Estimates for ideal, clean interfaces

With ML-estimated r²SCAN+rVV10, we obtain for Pnma Ca2Si(001) on R-3c MgCO3(10-14) a work of separation (WoS) of 0.79 J m⁻².
Calculations on a LaMg3(110)/CaCl2(010) junction with ML-estimated r²SCAN+rVV10 (remark: this method failed a lab check: work of separation) yield a work of separation (WoS) of 0.42 J m⁻².
With ML-estimated r²SCAN+rVV10, we obtain for a Hf3AlN(001)/NaTmS2(0001) junction (remark: this method failed a lab check: work of separation) a work of separation (WoS) of 1.32 J m⁻².
Calculations on Fd-3m ScNi2(100) on Pm-3n Nb3Pt(100) with ML-estimated r²SCAN+rVV10 yield a work of separation (WoS) of 4.19 J m⁻².
With ML-estimated r²SCAN+rVV10, we obtain for a TiGa3(101)/Ti5Te4(110) junction a work of separation (WoS) of 1.32 J m⁻².
With ML-estimated r²SCAN+rVV10, we obtain for Ga(010) on VB(111) (CrB structure) (remark: this method has passed no lab check, and failed one on pairs that react) an interfacial cleavage energy of 2.72 J m⁻².
Calculations on the interface between Pt3Sn(111) and LiYF4(101) (scheelite type) with ML-estimated r²SCAN+rVV10 (remark: this method failed a lab check: a work of adhesion's change between two substrates) yield an interfacial cleavage energy of 0.47 J m⁻².
With ML-estimated r²SCAN+rVV10, we obtain for I41/amd Zr9S2(001) on P42/ncm AuBr(001) (remark: this method failed a lab check: work of separation) a work of separation (WoS) of 3.07 J m⁻².